Estimates, from a fitted model

For each compound: ML-estimated bulk modulus B [GPa]; ML-estimated thermal conductivity [W/(m K)]; ML-estimated highest phonon frequency ω_max [cm^-1]; ML-estimated melting point [kelvin]
CoInO3 is 200 8.6 655 1810
S0.08Te0.92 is 20 1.19 215 645
YFe3H12 is 73 4.55 1903 764
SbBi is 37 10.5 117 687
Ba0.42Ni4Sb8.93Sn3.07 (Im-3, cubic) is 79 14.6 216 1040
Mg1.5Be0.5FeH6 is 73 3.06 2145 1027
Ca0.99Sr0.01NiSi2O6 is 120 5.00 1053 1769
KTa0.7Nb0.3O3 is 160 6.3 682 1914
Ce7Ir3 is 46 1.22 168 1153
Ba2NiO2Ca2Se2 is 54 1.60 487 1611
Ge0.4Si0.6C1.017B0.015 is 210 101 905 2236
Tl1.86Cd0.14Mn2O7 is 200 3.12 695 1427
Fe1.99Nb1.01O4 (Fd-3m, cubic) is 150 2.84 704 1736
MnAl2 is 100 18.9 372 1425
TiSO is 90 4.63 601 1585
Mn0.4Ta0.6Si2 is 190 17.5 452 1924
Ni(SbS2)2 is 34 1.51 354 906
SrHfPb2F10 is 58 0.69 516 1052
Ca2MgGe2O7 is 90 2.35 843 1631
V0.014P0.006ZnO is 140 21.0 573 2060
Y4Bi2O9 (Pbcn, orthorhombic) is 90 2.04 698 1783
CsEuSiO4 is 68 3.05 924 1662
Sc0.18Zr0.5F3.82 is 21 1.74 758 537
PrFeAs2 is 90 2.99 248 1624
CaMg(IrS3)2 is 90 3.23 396 1404
Ta0.11W0.89B is 360 36.0 684 2989
B0.75Rh0.25 is 250 30.6 950 1828
Ti0.67V0.33 is 110 15.1 283 1651
CaYbSi4N7 is 180 10.1 1069 2396
Ce3SnO8 is 180 5.9 608 2325
P2Pd3O8 (P-3m1, trigonal) is 42 6.7 1122 1127
NaLi5Al3Ga9P14 is 61 3.85 458 1322